Surrogate-model predictions

monoclinic ZrO2 (P21/c), Ga on Zr's site next to P on Zr's site
functional: estimated HSE06
binding energy associated with Ga_Zr(+1) + P_Zr(+2) → Ga_Zr–P_Zr(+3): 0.49 eV

cubic Y2O3 (Ia-3), W on Y's site next to interstitial vanadium (V, which isn't a vacancy)
functional: ML-estimated HSE
remark: shallow levels aren't counted
(4+/3+) transition level below the conduction band: 3.37 eV

silicon, complex of the Al-on-Si substitution and Ag substituting for Si at nearest-neighbour separation
functional: estimated HSE06
binding energy of the complex formed via Ag_Si(0) + Al_Si(-1) → Ag_Si–Al_Si(-1): 0.75 eV

orthorhombic Si2N2O, first-neighbour pair formed by the Re_Si substitutional defect and Ge occupying one Si site
functional: surrogate HSE06
complex binding energy for total charge +1: 0.15 eV

4H-SiC (P63mc), complex of Be substituting for C and a Cr_i interstitial
functional: surrogate HSE06
neutral binding energy: 4.54 eV

wurtzite AlN, Br at a site normally held by N and a single La atom replacing Al on neighbouring sites
functional: estimated HSE06
binding energy at E_F = mid-gap: 0.37 eV

hexagonal GaN, niobium replacing a gallium atom next to interstitial lithium
functional: ML-estimated HSE06
defect-pair binding energy for Nb_Ga(+1) + Li_i(+1) → Nb_Ga–Li_i(+2): -0.29 eV

HfO2 (Pca21), P hopping via vacancies, polar orthorhombic, on O's site, paired with a vacancy of O, charge +1
functional: estimated r2SCAN
long-range migration barrier: 1.75 eV